Estimated by a model fitted to DFT

Within ML-HSE06, the H_i-Ga_O complex in cubic Y2O3 (remark: shallow levels aren't counted) is found to have an Ec − ε(0/−2) of 1.52 eV. Within estimated r2SCAN, interstitial In diffusion in 3C-SiC (+3 charge state) is found to have a migration barrier of 3.26 eV. Within estimated HSE06, the Be_i-In_Zn complex in sphalerite (ZnS) (remark: shallow levels aren't counted) is found to have an ε(+3/+1) − Ev of 1.87 eV. Interstitial B diffusion in α-quartz GeO2 (-1 charge state) was studied in ML-estimated r2SCAN, where its migration barrier equals 2 eV.